Surrogate-model predictions

ML-estimated HSE06 run on anatase O2Ti (I41/amd, No. 141), Sb diffusing interstitially, q=+3 finished: migration barrier = 1.35 eV
estimated r2SCAN run on monoclinic O2Zr (P21/c, No. 14), B diffusing interstitially, q=+1 finished: migration barrier = 1.33 eV